Estimates, from a fitted model

For each compound: ML-estimated volume per atom V₀ [Å³]; ML-estimated tensile modulus [GPa]; ML-estimated formation enthalpy [eV/atom]; ML-estimated Debye characteristic temperature [kelvin]
LiSb | 22.5 37 -0.44 217
Cd3La4NiSm | 28.8 51 -0.34 172
Ho4ErScO9 | 14.14 190 -3.9 418
FO4RbSZn | 14.57 56 -2.1 325
Dy0.2Tb0.8B3O6 | 9.94 180 -3.1 597
CdF28Hg20N2 | 16.90 34 -1.4 148
Cu2GeMgSe4 [Pmn2_1] | 22.5 62 -0.58 255
AgCr2H4InO10 [P-1] | 11.64 45 -1.3 302
CsSn0.1Ge0.9Br3 | 36.2 20 -1.3 141
Ni2TaY | 16.54 130 -0.34 259
Al2C12Ga2N12Te15 | 25.9 19 0.23 163
AgErPd | 19.51 100 -0.64 221
Co5Cr2Li12O20Si3 | 9.77 130 -2.3 605
BaRh2Sb2 | 24.0 80 -0.77 209
LaReSO8 | 14.44 59 -2.2 280
B5Ca2GdO11 | 10.64 130 -3.1 568